Estimates from a network trained on simulations:

At the ML-HSE06 hybrid DFT level, orthorhombic CuPt6Ti5 in Immm shows a predicted band gap E_g of 0.00 eV.